## Bi₃Sr₆Rb₃Sb₂ in P3m1, trigonal
ML-r²SCAN+rVV10 results
B0: 22 GPa

## Bi₂O₂Se(101)/Li₂Se(110) heterojunction, fit 2
ML-r²SCAN+rVV10 with HSE06 band edges results
valence band offset of the film with respect to the substrate: 0.1 eV

## Au₃Hf in contact with a-HfO₂
ML-r2SCAN results
remark: a learned potential made the glass; this method failed a lab check
eWF: 3.9 eV

## a-Ge₃₈In₁₆P₁₃Se₃₃
ML-r2SCAN results
remark: a learned potential made the glass
low-frequency dielectric constant: 25

## GaZn₄La₅ in Cc, monoclinic
ML-r²SCAN+D4 results
ΔHf: -0.4 eV atom⁻¹

## amorphous Sc53C27Zn20 oxide
ML-r²SCAN+rVV10 results
remark: a learned potential made the glass
mass density ρm: 4.0 g/cm³

## SnSiVO₆ in P4₂nm, tetragonal
ML-r²SCAN+U and HSE06 results
total (electronic + ionic) dielectric constant: 25

## Co₈ZnMg₇N₈ in P4̄m2, tetragonal
ML-r2SCAN results
estimated bandgap energy: 0.0 eV

## Mo₃Na₄K₂O₁₂ in Pnma, orthorhombic
ML-HSE06 results
ε∞: 2.6

## BiCe₃O₄ in P4/mmm, tetragonal, O vacancy hopping, path: the easiest
ML-r²SCAN+U on a learned potential's paths results
migration barrier Em: 0.9 eV

## a-Si₆₄B₂₀H₁₁O₅ (2.135 g/cc)
ML-r²SCAN+rVV10 results
remark: a learned potential made the glass
Young's modulus: 101 GPa

## SrTeF₆ in P2₁2₁2₁, orthorhombic
ML-HSE06 results
estimated bandgap energy: 6.4 eV

## ScRh2Sb in P4/mmm
ML-r2SCAN results
ΔHf: -0.8 eV atom⁻¹

## InNiGd₂O₆ in Pc, monoclinic
ML-r²SCAN+U results
estimated bandgap energy: 0.6 eV

## GaAs0.1875P0.8125/Al0.3125Ga0.6875As0.625P0.375 on GaP(110)
ML-HSE06 with spin–orbit coupling results
remark: this method failed a lab check
valence band offset of the first layer with respect to the second layer: -0.2 eV

## ScY₅N₆ in C2/m, monoclinic, O at the N position (ON)
ML-HSE06 results
remark: further charges may be stable
(0/+) level relative to the valence band maximum: 1.1 eV